Estimates, from a fitted model

IIRC the ML-estimated volume per atom of UGe₂Mo is around 17.91 Å³.